Cu (111) on top of LaP (100)
functional: ML-r²SCAN+rVV10
remark: this method failed a lab check
work of separation: 1.79 J/m²